Approximate values from a learned model for possibly hypothetical materials (not first-principles results).

When rhombohedral Ba$_{4}$Ce$_{3}$HfO$_{12}$ in R$\bar{3}$c, No. 167 is calculated with ML-DFT-HSE06, the formation energy is -3.30 eV/atom.
We ran ML-DFT-r2SCAN on Pt2MgSi in Cmcm and found that its plasma frequency is 5.17 eV.
We ran ML-r2SCAN+rVV10 on a learned potential's paths on calcium diffusing interstitially in hexagonal CaHg$_{3}$ in P6$_{3}$/mmc, No. 194 (path: the easiest) and found that its migration barrier is 0.34 eV.
When orthorhombic CuRaSnS$_{3}$ in Cmc2$_{1}$, No. 36 is calculated with ML-DD-r2SCANH with spin-orbit coupling, the predicted band gap is 0.96 eV.
We ran ML-r2SCAN+rVV10 on monoclinic Hf$_{6}$Ti$_{4}$Sb$_{2}$As$_{3}$Se$_{30}$ in C2/m, No. 12 and found that its predicted band gap is 0.00 eV.
When a (0 0 1) slab of triclinic RbLiScHfO$_{3}$N in P$\bar{1}$, No. 2 is calculated with ML-DFT-r2SCAN, the surface energy is 0.38 J/m2.
We ran an ML model of a dielectric-dependent hybrid+SOC on the junction between KTa$_{0.5}$Sb$_{0.5}$O$_{3}$ and KTaO$_{3}$ grown on KTaO$_{3}$(001) (remark: this method failed a lab check) and found that its electron barrier from the first layer into the second is -0.91 eV.
We ran ML-DFT-r2SCAN on hexagonal Li$_{2}$GaGeC$_{6}$ in P$\bar{6}$m2, No. 187 and found that its phonon-limited resistivity at 300 K is 8.6 μΩ cm.
When RuAl(110) in contact with B-type pentoxide-structured Nb$_{2}$O$_{5}$(111) is calculated with ML-r2SCAN+rVV10 (remark: this method failed a lab check), the work of separation is 1.38 J/m².
When B6C2F12 in R-3 is calculated with ML-DFT-r2SCAN (remark: without LO-TO splitting), the highest zone-center phonon frequency is 1597 cm-1.
We ran ML-G0W0 with spin-orbit coupling on triclinic Al$_{4}$O$_{3}$(AsO$_{4}$)$_{2}$ in P$\bar{1}$, No. 2 and found that its predicted band gap is 6.59 eV.
When Be2Ge2SbP3 in C2 is calculated with ML-r2SCANh, the electronic permittivity is 10.5.